According to ML-HSE06, the (001) surface of Mn2Ir3Au3S8 (space group P-1) (from the bulk band edges) has an ionization potential (IP) of 5.77 eV.
At the ML-r2SCAN level, KO₆ReSr₂ (space group I4/m) (remark: without LO-TO splitting) shows a highest Γ-point phonon frequency of 825 cm⁻¹.
According to ML-r2SCAN, amorphous As68La26Ti6 oxynitride with 20% N (remark: a learned potential made the glass) has an energy of formation of -2.11 eV atom⁻¹.
According to ML-RPBE, the (101̄1) facet of barium ruthenium trioxide (space group R3̄m) has an Ead of H using RPBE of -0.66 eV.
At the ML-r2SCAN level, the a-SiO₂/a-HfO₂ heterostructure with a ternary oxide interlayer of 75 cation% Ac and 25 cation% Li (remark: a learned potential made the glass; this method failed a lab check; the HfO2 is largely crystalline) shows a shift in threshold voltage of -0.701 V.
According to ML-HSE06, B at a substitutional site in elemental silicon (space group Fd3̄m) (remark: further charges may be stable) has an acceptor ionization energy (0/-) of 0.05 eV.
At the ML-r2SCAN level, AlOSi (space group I4₁md) shows an estimated band gap of 0.00 eV.
At the ML-r2SCAN level, Mg₃Pt₂RhY₃ (space group P6̄2m) shows a Drude plasma energy ħΩ_p of 3.31 eV.
According to ML-HSE06, amorphous La46Al39Si15 oxide (remark: a learned potential made the glass) has an estimated E_gap (incl. tail states) of 5.35 eV.
At the ML-r2SCAN+U level, Mg15CdNiCO19 (space group P-1) shows an electron band mass of 12.7 m_e.
According to ML-r2SCAN+rVV10 with HSE06 band edges, the zirconium carbide (100)–lead iodide monolayer interface (remark: this method failed a lab check) has an n-SBH of -0.33 eV.
At the ML-r2SCAN with HSE06 band edges level, NbRh on AlGaSb₂(110) (remark: this method failed a lab check) shows an n-SBH of 0.45 eV.